Values estimated by a neural network for real and hypothetical materials

ML-HSE06 predicts that C38H20Br4O2 in P-1 has a predicted E_gap of 2.69 eV.
ML-r2SCAN predicts that Al2O3–TiO2–HfO2 glass (43.9 mol% Al2O3, 34.5 mol% TiO2, 21.6 mol% HfO2) (remark: a learned potential made the glass) has an εs of 14.0.